Estimated by a model fitted to DFT

wurtzite ZnO (P63mc), Cl on the O site next to In substituting for Zn | ML-estimated HSE06 | fixed-charge binding energy for Cl_O(+1) + In_Zn(+1) → Cl_O–In_Zn(+2) -0.79 eV
cubic BAs, single Mn interstitial next to As occupying one B site | ML-predicted HSE06 (remark: shallow levels aren't counted) | ε(+1/0) − E_V 1.33 eV
2H-AlN, 1NN complex of one Si atom in place of a host Al atom with a single As atom replacing N | ML-estimated HSE06 | binding energy of the pair in charge state -1 1.28 eV
zinc-blende ZnSe, +4 state of Ti atom at an interstitial site | surrogate r2SCAN | migration barrier 1.54 eV
HfZrO4 (Pc), Ba replacing a Zr atom next to a Re_Zr substitution, an ordered alloy | ML-predicted HSE06 (remark: shallow levels aren't counted) | transition level for -3/-4 relative to the VBM 5.16 eV
α-Al2O3, first-neighbour pair formed by the Be-on-Al substitution and Ge occupying one Al site | surrogate HSE06 | binding energy (positive if they attract) (Be_Al(-1) + Ge_Al(-3) → Be_Al–Ge_Al(-4)) -0.85 eV
4H-SiC (P63mc), Se occupying one Si site adjacent to a single Si vacancy | surrogate HSE06 | pair binding energy (Se_Si(+2) + v_Si(-1) → Se_Si–v_Si(+1)) 1.67 eV
beta-Ga2O3 (C2/m), Mo on Ga's site next to Na on Ga's site | ML-HSE06 | charge-neutral pair binding energy 4.47 eV
monoclinic HfO2, nearest-neighbor pair of interstitial C and S at an O site | estimated HSE06 (remark: shallow levels aren't counted) | energy of the +8/+6 transition above the valence band top 0.77 eV
InGaZnO4 (P2/m), Nb on In's site next to P on O's site, an ordered alloy | ML-HSE06 | binding energy (Fermi level at the conduction band's bottom) 1.04 eV
bulk 2H-WS2, one Nb atom in place of a host W atom and the K_W substitutional defect side by side | ML-HSE06 | neutral complex dissociation energy 0.8 eV
Si2N2O (Cmc21), Ti migration by the interstitial mechanism, orthorhombic, charge +4 | surrogate HSE06 | activation energy for migration 1.32 eV
diamond cubic Si (Fd-3m), complex of an extra H atom between lattice sites and a single Se atom replacing Si at nearest-neighbour separation | estimated HSE06 | neutral complex dissociation energy 1.68 eV
Si3N4, C on the N site paired with a N vacancy [+2], β-phase | estimated r2SCAN | rate-limiting migration barrier 4.08 eV
zinc-blende SiGe, vacant Si site next to interstitial Ni, an ordered alloy | ML-HSE06 | binding energy of the -1 complex 1.16 eV
AlAs, +4 state of the interstitial Si atom, zinc-blende | estimated r2SCAN | migration barrier 2.18 eV